ML-r²SCAN+rVV10 shifted to the HSE06 gap gives monoclinic C<sub>14</sub>H<sub>10</sub>Br<sub>4</sub>Fe<sub>2</sub>N<sub>8</sub> in No. 14 a refractive index at 589 nm of 1.93. ML-r²SCAN shifted to the HSE06 gap gives RbTlPtF6 in P312 a refractive index at 589 nm of 1.63. ML-r²SCAN+rVV10 shifted to the HSE06 gap gives KBaSbS4 in P21/m a refractive index at 589 nm of 2.25. ML-r²SCAN shifted to the HSE06 gap + SOC gives RbCl in Fm-3m a refractive index at 589 nm of 1.55. ML-r²SCAN shifted to the HSE06 gap gives AgNb(PO4)2 in C2/m a refractive index at 589 nm of 1.86. ML-r²SCAN shifted to the HSE06 gap gives AcSbO4 in I41md a refractive index at 589 nm of 1.95. ML-r²SCAN+U+rVV10 shifted to the HSE06 gap gives monoclinic Pb<sub>2</sub>MnBr<sub>6</sub> in No. 14 a refractive index at 589 nm of 2.29. ML-r²SCAN+U shifted to the HSE06 gap gives orthorhombic SrSi<sub>9</sub>Mo<sub>7</sub>O<sub>33</sub> in No. 63 a refractive index at 589 nm of 2.01. ML-r²SCAN+rVV10 shifted to the HSE06 gap gives cubic La<sub>3</sub>Te<sub>4</sub>PtRh in No. 214 a refractive index at 589 nm of 4.25. ML-r²SCAN+rVV10 shifted to the HSE06 gap gives Lu2In3SiSn6At2Br15 in C2/m a refractive index at 589 nm of 2.86. ML-r²SCAN+rVV10 shifted to the HSE06 gap predicts that CsNpOS2 in P21/m has a refractive index at 589 nm of 2.33. ML-r²SCAN shifted to the HSE06 gap gives trigonal HoGa<sub>2</sub>Ge<sub>2</sub>O<sub>8</sub> in No. 143 a refractive index at 589 nm of 1.91. ML-r²SCAN+rVV10 shifted to the HSE06 gap gives O12H12B2N4 in P21/c a refractive index at 589 nm of 1.60. ML-r²SCAN+rVV10 shifted to the HSE06 gap gives tetragonal PbHgF<sub>4</sub> in No. 129 a refractive index at 589 nm of 1.86. ML-r²SCAN shifted to the HSE06 gap gives orthorhombic Au<sub>2</sub>ZrS<sub>5</sub> in No. 62 a refractive index at 589 nm of 3.69. ML-r²SCAN shifted to the HSE06 gap gives RbAuH2F8 in C2/m a refractive index at 589 nm of 1.59.